Read every value below as a machine-learned estimate of what the stated method would give, not as a calculation or measurement. Some random noise has been added.

As for the TiAl(101)-on-tetragonal zirconia-type HfO<sub>2</sub>(101) interface carrying 1.2e15 atoms/cm² of Cl (remark: this method failed a lab check: a work of adhesion's change between two substrates), the relaxed separation work with ML-predicted r2SCAN+rVV10 comes out at 1.1 J/m2.
ML-predicted r2SCAN+rVV10 predicts the interfacial work of separation for In(101) bonded to La<sub>2</sub>SiO<sub>5</sub>(-101) with 5.5 N atoms per square nanometre in between (remark: this method failed a lab check: a work of adhesion's change between two substrates) to be about 0.65 J/m2.
With exchange and correlation described by ML-predicted DFT (r2SCAN), the bulk-to-interface segregation energy for the Pd/Si(110) heterointerface hosting the Pd_i defect (remark: an idealized interface) is -1.61 eV.
Evaluating the dopant segregation energy for the Ag interstitial at the interface of Ge(001) with an overlayer of ZrSi<sub>2</sub> (C49) (remark: an idealized interface) with ML-predicted DFT (r2SCAN) gives -1.6 eV.
The ML-predicted r2SCAN+rVV10 data give the relaxed work of separation for Ti(0001) on NbO(110) with H impurities at 1.1e15 cm⁻² trapped beneath the film (remark: this method has passed no lab check, and failed one on pairs that react) as 3.2 J/m2.
ML-predicted hybrid DFT (HSE06) predicts the binding energy (positive if they attract) (between neutral defects) for a nearest-neighbor Zr_i–Hf_In pair in zincblende indium(III) phosphide to be about 0.31 eV.
